Calculated results with some random noise added

Task: estimate the approximate HSE06 result for the Al_Ga-V_Ga complex in wurtzite GaN.
Answer: binding energy (positive if they attract) (Al_Ga(0) + v_Ga(-1) → Al_Ga–v_Ga(-1)) 0.23 eV

Task: estimate the approximate HSE06 result for a complex of the V_C defect and a single Ti atom replacing Si at nearest-neighbour separation in 4H-SiC (space group P63mc).
Answer: binding energy (positive if they attract) (Fermi level at mid-gap) 1.66 eV

Task: estimate the approximate HSE06 result for the Si vacancy beside a V_Si vacancy in diamond cubic Si (space group Fd-3m).
Answer: binding energy (positive if they attract) (v_Si(0) + v_Si(0) → v_Si–v_Si(0)) 2.72 eV

Q: What does approximate HSE06 give for zinc at an indium site paired with a vacancy on the oxygen site in bixbyite In2O3 (space group Ia-3)?
A: The binding energy (positive if they attract) (Fermi level at mid-gap) is 1.4 eV.

Q: What does approximate HSE06 give for a nearest-neighbor pair of Mg in place of one Hf atom and La replacing a Hf atom in monoclinic HfO2 (remark: the host may rearrange around La_Hf–Mg_Hf(0))?
A: The pair binding energy (La_Hf(0) + Mg_Hf(0) → La_Hf–Mg_Hf(0)) is 1.07 eV.

Task: estimate the approximate HSE06 result for an interstitial O atom as a nearest neighbour of substitutional Hf on the La site in hexagonal La2O3 (space group P-3m1).
Answer: complex binding energy, Hf_La(+1) + O_i(0) → Hf_La–O_i(+1) 0.41 eV

Task: estimate the approximate HSE06 result for a nearest-neighbor pair of an oxygen vacancy and a vacancy on the aluminum site in alpha-Al2O3 (remark: v_Al can rearrange into a lower defect).
Answer: binding energy for v_Al(-3) + v_O(+2) → v_Al–v_O(-1) 3.26 eV

Task: estimate the approximate HSE06 result for the C_O-Mg_Zr complex in monoclinic ZrO2.
Answer: binding energy with the Fermi level at mid-gap 3.7 eV

Task: estimate the approximate HSE06 result for a nearest-neighbor pair of Mg replacing an Al atom and Ca on the Al site in wurtzite AlN.
Answer: binding energy (positive if they attract) (Ca_Al(+1) + Mg_Al(0) → Ca_Al–Mg_Al(+1)) 0.55 eV